Estimates from a network trained on simulations for real and hypothetical materials.

ML-r2SCAN+rVV10 run on Sc2Te2Se (space group P3112, No. 151) finished: electron band mass = 0.69 m₀
ML-r²SCAN run on Zn5PtLa2 (space group Cmcm, No. 63) finished: elastic shear modulus = 21.7 GPa
ML-r²SCAN run on Zn2Nb (11-20) surface (space group P63/mmc, No. 194) finished: electron work function = 4.47 eV
ML-r²SCAN run on a-Zr-Nb-Hf-O (cation ratio Zr:Nb:Hf = 73:17:10) (remark: a learned potential made the glass) finished: static k value = 23.7
ML-r2SCANh run on MgSnAsP (space group Cc) finished: optical dielectric constant = 8.4
ML-r2SCAN+rVV10 run on a-Hf22.2Al10.3Si7.1O32.6N27.7 (remark: a learned potential made the glass) finished: Young's modulus (Y) = 164 GPa
ML-r²SCAN run on In3Rh2Ti2 (20-21) surface (space group P-3m1, No. 164) finished: meta-GGA (r2SCAN) adsorption energy for *H = -0.55 eV
ML-r²SCAN run on film of pentaniobium trisilicide on gallium antimonide (110) finished: interface energy per unit area = 1.25 J m-2
ML-r²SCAN run on gallium phosphide (10-10) surface (space group P63mc, No. 186) finished: surface energy per unit area = 0.81 J m-2
ML-r2SCAN+rVV10 run on BiCo2GaS2O4 (space group P21/m, No. 11), at T = 300 K finished: lattice contribution to thermal conductivity in the isotopically pure limit = 4.8 W/mK
ML-HSE06 run on Sn2ZrCu2S5 (010) surface (space group C2/m, No. 12), from the bulk band edges finished: ionization energy = 5.04 eV
ML-r²SCAN run on VAlS4 (100) surface (space group I-4, No. 82), from the bulk band edges finished: ionization energy = 6.95 eV